Approximate values from a learned model for real and hypothetical materials.

With ML-HSE06 hybrid DFT, we obtain for Bi<sub>2</sub>Ga<sub>4</sub>S<sub>9</sub>(100) surface in P2<sub>1</sub>/m, no. 11 (from the bulk band edges) an ionisation energy of 6.58 eV.
Calculations on BaPdS<sub>2</sub>(110) surface in Cmcm, no. 63 (from the bulk band edges) with ML-r²SCAN+rVV10 yield an ionisation energy of 3.50 eV.
With ML-r2SCAN meta-GGA, we obtain for MgPt<sub>3</sub>O<sub>6</sub>(001) surface in Cmmm, no. 65 (from the bulk band edges) an ionisation energy of 6.05 eV.
With ML-r²SCAN+rVV10, we obtain for the (10-14) surface of Sr4CaS5 in R-3m (from the bulk band edges) an ionisation energy of 4.87 eV.
Calculations on the (110) surface of Pr2O2Te in I4/mmm (from the bulk band edges) with ML-HSE06 hybrid DFT (remark: 4f levels left out) yield an ionisation energy of 4.26 eV.
Calculations on the (102) surface of K2Cu2TiS4 in P42/mcm (from the bulk band edges) with ML-HSE06 hybrid DFT yield an ionisation energy of 4.90 eV.
With ML-HSE06 hybrid DFT, we obtain for CuNiW<sub>2</sub>O<sub>8</sub>(201) surface in C2/m, no. 12 (from the bulk band edges) an ionisation energy of 8.51 eV.
With ML-HSE06 hybrid DFT, we obtain for the (0001) surface of SrZn(GeO3)2 in R-3 (from the bulk band edges) an ionisation energy of 5.29 eV.
Calculations on the (100) surface of Ca2Zr3O8 in C2/m (from the bulk band edges) with ML-HSE06 hybrid DFT yield an ionisation energy of 5.31 eV.
Calculations on Cs<sub>2</sub>KPuFeP<sub>3</sub>O<sub>12</sub>(11-22) surface in P6<sub>3</sub>/mmc, no. 194 (from the bulk band edges) with ML-HSE06 hybrid DFT yield an ionisation energy of 6.41 eV.
Calculations on the (010) facet of dirubidium uranium hexachloride (Rb2UCl6) in Cmcm, no. 63 (from the bulk band edges) with ML-HSE06 hybrid DFT yield an ionisation energy of 6.45 eV.
With ML-r2SCAN meta-GGA, we obtain for the (001) surface of Ca4PNSe in Cmcm (from the bulk band edges) an ionisation energy of 2.55 eV.
Calculations on the (110) surface of SnO in F-43m (from the bulk band edges) with ML-r²SCAN+rVV10 yield an ionisation energy of 4.90 eV.
Calculations on the (101) CoCu2SeO6 surface in P-1, no. 2 (from the bulk band edges) with ML-r²SCAN+U yield an ionisation energy of 6.20 eV.
With ML-r²SCAN+rVV10, we obtain for RbTlH<sub>2</sub>Cl<sub>4</sub>(211) surface in I422, no. 97 (from the bulk band edges) an ionisation energy of 6.53 eV.
With ML-r2SCAN meta-GGA, we obtain for the (10-2) surface of CaSi2O2(PO4)2 in P21/c (from the bulk band edges) an ionisation energy of 8.24 eV.